# ML estimates for materials that may not exist

Cd2TeS (P-4m2) was studied in ML-r2SCAN+rVV10, where its hole mass equals 0.58 m_e.

monoclinic BaSn$_{2}$O$_{3}$ (C2) was studied in ML-r2SCAN, where its hole mass equals 1.00 m_e.

Within ML-r2SCAN, rhombohedral ZnSnO$_{3}$ (R$\bar{3}$) is found to have a hole mass of 3.09 m_e.

monoclinic Rb$_{3}$AlSb$_{2}$ (C2) was studied in ML-r2SCAN+rVV10, where its hole mass equals 1.84 m_e.